These calculated values have been blurred a little, so none is exact

* α-quartz SiO2, Ga at a site normally held by Si next to Ga substituting for Si: approximate HSE06 energy gain upon Ga_Si(0) + Ga_Si(0) → Ga_Si–Ga_Si(0) 1.08 eV
* monoclinic HfO2, Nb occupying one Hf site directly beside the C-on-O substitution: approximate HSE06 ε(-2/-3) referenced to the valence band edge 5.58 eV
* zinc-blende ZnSe in F-43m, Li in place of one Zn atom next to a missing Zn atom: approximate HSE06 (remark: Li_Zn–v_Zn can rearrange into a lower defect) fixed-charge binding energy (q = -2) -0.15 eV
* beta-Ga2O3, vacant O site next to a V_O vacancy: approximate HSE06 pair binding energy for a Fermi level at the conduction band's bottom 0.26 eV
* diamond cubic Si in Fd-3m, substitutional Sn on the Si site and the Zn-on-Si substitution side by side: approximate HSE06 binding energy in the neutral charge state 0.48 eV
* HfZrO4 in Pc, complex of aluminum at a hafnium site and substitutional gallium on the hafnium sublattice, an ordered alloy: approximate HSE06 (remark: the host may rearrange around Al_Hf–Ga_Hf(0)) binding energy of the complex formed via Al_Hf(0) + Ga_Hf(0) → Al_Hf–Ga_Hf(0) 1.88 eV
* beta-Si3N4, complex of a C_N substitution and the N vacancy: approximate HSE06 binding energy at E_F = the conduction band's bottom -0.74 eV
* zinc-blende InP, nearest-neighbour pair of the Zn_In substitutional defect and one Mg atom in place of a host In atom: approximate HSE06 binding energy of the 0 complex -0.07 eV
* alpha-Al2O3, first-neighbour pair formed by the V_O defect and substitutional C on the O site: approximate HSE06 thermodynamic +2/+1 level above the valence band 2.36 eV
* wurtzite GaN, nearest-neighbor pair of a N vacancy and a S_N substitution: approximate HSE06 complex binding energy with E_F at the valence band's top -1.12 eV
* monoclinic ZrO2, Ca_Zr substitution paired with nitrogen substituting for oxygen: approximate HSE06 charge-conserving binding energy for Ca_Zr(-2) + N_O(+4) → Ca_Zr–N_O(+2) 2.25 eV
* rutile TiO2, Al replacing a Ti atom paired with Nb on the Ti site: approximate HSE06 (remark: sensitive to the host's soft mode) binding energy (positive if they attract) (Fermi level at the host's own trapped hole's level) 0.16 eV
* bixbyite In2O3, Sn at a site normally held by In directly beside the Ga_In substitutional defect: approximate HSE06 binding energy, neutral complex from neutral partners -0.06 eV
* cubic BN, C(N) diffusing via V(N) in the 0 charge state: approximate r2SCAN migration barrier (in all three dimensions) 6.82 eV
* 4H-SiC, Fe_i, q = +2: approximate r2SCAN (remark: At the highest saddle the closed shell isn't the lowest electronic state; If the spin changes on the way, to 4 unpaired electrons, the barrier in r2SCAN could be as low as 2.48 eV; If the spin changes on the way, to 4 unpaired electrons, the barrier in HSE06 could be as low as 2.27 eV; If the spin changes on the way, to 2 unpaired electrons, the barrier in r2SCAN in the smaller cell could be as low as 2.63 eV) migration barrier (within the (0 0 1) plane) 2.94 eV
* C in Fd-3m, complex of a Mg_C substitution and a P atom occupying a C site: approximate HSE06 thermodynamic charge transition level (+1/0) from the valence band 2.72 eV